| Crystal | Symmetry | Functional | Remark | Result |
|---|---|---|---|---|
| BaCuF4 | P-1 | ML-r²SCAN | - | vibrational free energy (1000 K) -342 meV/atom |
| fcc Cu (110)/wolframite-type InNbO4 (110) | - | ML-r2SCAN+rVV10 with HSE06 band edges | this method failed a lab check | hole barrier 3.61 eV |
| KRbCO3 | C2/c | ML-r2SCAN shifted to the HSE06 gap | - | efficiency of an ideal solar cell 0.5 μm thick by direct absorption 0.1 % |
| tetragonal LaOF (101)/orthorhombic PbCl2 (100), coincidence cell 2 | - | ML-r2SCAN+rVV10 | - | shortest distance across 2.31 Å |
| Ta2CdO6 | Immm | ML-r²SCAN | - | electron density of states mass 1.02 m_e |
| Y34Al6O60 glass | - | ML-r2SCAN with HSE06's shift | a learned potential made the glass; this method failed a lab check | refractive index at 633 nm 1.948 |
| InAgCu2P7 | P21 | ML-HSE | - | predicted least direct gap 1.07 eV |
| CuPd (110) coating on Al-terminated V2AlC (0001) (211 MAX structure) | - | ML-r2SCAN+rVV10 | this method failed a lab check | work of adhesion (at most twice the metal's surface energy) 3.99 J/m² |
| Mo3NiCeCa3N4 | Pm | ML-r²SCAN | - | vibrational free energy (298 K) 18 meV/atom |
| Mo3ZnSe8 | P-6m2 | ML-r2SCAN+rVV10 | - | Poisson ratio 0.259 |
| SnPb2Se4 | Pnma | ML-r2SCAN+rVV10 | - | formation energy with spin-orbit coupling -0.45 eV/atom |
| V3CrPAuO10 | C2/c | ML-r²SCAN | - | vibrational free energy (600 K) -29 meV/atom |